Output of a DFT surrogate for known or invented materials.

With ML-r2SCAN meta-GGA, we obtain for ZrTi2C [Cm] an estimated E$_{gap}$ of 0.00 eV.

Calculations on CaTi12Zn2In6 [Immm] with ML-r2SCAN meta-GGA yield a free-carrier plasma frequency of 1.60 eV.